Surrogate-model predictions

When Fm-3m Ar(111) on R-3 BaSnF6(11-20) is calculated with ML-predicted r²SCAN+rVV10, the ideal work of separation is 0.1 J/m².
We ran ML-predicted r²SCAN+rVV10 on the Zn(0001)/baddeleyite-type HfO2(001) interface (remark: this method failed a lab check: a work of adhesion's change between two substrates) and found that its ideal work of separation is 0.8 J/m².
When Pna21 ZnGeN2(010) on R-3m KLaO2(10-14) is calculated with ML-predicted r²SCAN+rVV10, the ideal work of separation is 1.6 J/m².
When Cmc21 Ag5SbS4(010) on R-3m RbTmS2(10-14) is calculated with ML-predicted r²SCAN+rVV10, the ideal work of separation is 0.6 J/m².
When RbSmSe2(10-14) (R-3m) covered by LiAlGe(110) (F-43m) is calculated with ML-predicted r²SCAN+rVV10, the ideal work of separation is 0.7 J/m².
We ran ML-predicted r²SCAN+rVV10 on Ru5Si3(010) (Pbam) covered by Pd(100) (Fm-3m) and found that its ideal work of separation is 4 J/m².
When Hf2Te(001) (C2/m) covered by Nb3Te(110) (Pm-3n) is calculated with ML-predicted r²SCAN+rVV10, the ideal work of separation is 2.6 J/m².
When Ni3Se2(11-20) (R32) covered by Na(110) (Im-3m) is calculated with ML-predicted r²SCAN+rVV10, the ideal work of separation is 1.4 J/m².
We ran ML-predicted r²SCAN+rVV10 on LaAlO3(01-12) (R-3c) covered by LiOH(001) (P4/nmm) and found that its ideal work of separation is 1 J/m².
When KSnAs(10-10) (P6_3mc) covered by Te2SO7(010) (Pmn2_1) is calculated with ML-predicted r²SCAN+rVV10, the ideal work of separation is 0.4 J/m².
We ran ML-predicted r²SCAN+rVV10 on the CuZn(110)/Nb-terminated Nb2AlC(0001) interface (remark: this method has passed no lab check, and failed one on pairs that react) and found that its ideal work of separation is 4 J/m².
We ran ML-predicted r²SCAN+rVV10 on HoS(100) (Fm-3m) covered by SiTe2(0001) (P-3m1) and found that its ideal work of separation is 1 J/m².
We ran ML-predicted r²SCAN+rVV10 on RuO2(110) (P4_2/mnm) covered by Nb3Ge(100) (Pm-3n) and found that its ideal work of separation is 4.3 J/m².
When Ti(0001) on TiSi2(111) (C49 structure) is calculated with ML-predicted r²SCAN+rVV10 (remark: this method has passed no lab check, and failed one on pairs that react), the ideal work of separation is 4.3 J/m².